ML estimates for materials that may not exist (not calculations):

| Crystal | Theory | Interface energy [J/m²] |
|---|---|---|
| VPd3 contact on InGaAs2 (001) | ML-DFT (r2SCAN) | 0.30 |
| CoSn2 contact on Si (111) | ML-DFT (r2SCAN) | 0.54 |
| Y2C contact on GaP (001) | ML-DFT (r2SCAN) | -1.57 |
| FeSn on diamond(111) | ML-DFT (r2SCAN) | 3.76 |
| RuB2 contact on AlGaN2 (000-1) | ML-DFT (r2SCAN) | 1.89 |
| Rh2Sn on BeTe(001) | ML-DFT (r2SCAN) | 0.80 |
| YGa on InGaP2(110) | ML-DFT (r2SCAN) | -0.74 |
| OsB2 on Si(001) | ML-DFT (r2SCAN) | 1.37 |
| ScRh3 contact on BAs (001) | ML-DFT (r2SCAN) | 0.27 |
| CuGa2 on InAlP2(001) | ML-DFT (r2SCAN) | 0.52 |
| CuAl contact on H-terminated diamond (001) | ML-DFT (r2SCAN) | 1.64 |
| LaIr5 on InAlAs2(001) | ML-DFT (r2SCAN) | -0.48 |
| Ag on 6H-SiC(000-1) | ML-DFT (r2SCAN) | 2.08 |
| Mg2Y contact on c-BN (110) | ML-DFT (r2SCAN) | 2.41 |
| Pt2Ga3 on ZnSe(001) | ML-DFT (r2SCAN) | 0.89 |
| WC on Si(111), with segregated Ti | ML-DFT (r2SCAN) | 1.50 |